These calculated values have been blurred a little, so none is exact

formula & system & functional & migration barrier (along [0 0 1]) [eV] \\
\hline
β-silicon nitride & interstitial Al (Al_i) diffusion, +1 charge state & approximate DFT-r2SCAN & 0.02 \\